Estimated by a model fitted to DFT

[ML-estimated hybrid DFT (HSE06)] beta-Ga₂O₃, Zn_Ga-Mo_Ga complex (remark: shallow levels aren't counted): transition level above valence band (0/-1) = 3.6 eV
[ML-predicted DFT (r2SCAN)] zincblende BAs, vacancy-mediated Mo diffusion on the B sublattice, neutral charge state: migration barrier = 3.86 eV
[ML-predicted hybrid DFT (HSE06)] monoclinic ZrO2 [P21/c], Cu on Zr's site next to Ti on Zr's site: binding energy (positive if they attract) (between neutral defects) = 0.33 eV
[surrogate hybrid DFT (HSE06)] cubic GaAs, Br on As's site next to interstitial H: binding energy (positive if they attract) (between neutral defects) = 1.68 eV
[surrogate hybrid DFT (HSE06)] alpha-Ge, Beᵢ-As_Ge complex: binding energy (positive if they attract) (between neutral defects) = 0.42 eV
[ML-hybrid DFT (HSE06)] monoclinic ZnGaInO₄ [P2/m], Zr_Ga-W_In complex, ordered arrangement of the alloy atoms: binding energy (positive if they attract) (W_In(+1) + Zr_Ga(+1) → W_In–Zr_Ga(+2)) = -0.14 eV
[ML-hybrid DFT (HSE06)] rutile SnO₂, Mn_Sn-Cu_Sn complex (remark: shallow levels aren't counted): transition level above valence band (0/-1) = 1.22 eV
[surrogate DFT (r2SCAN)] diamond-cubic C, La interstitial migration, 1+ charge state: migration barrier = 3.68 eV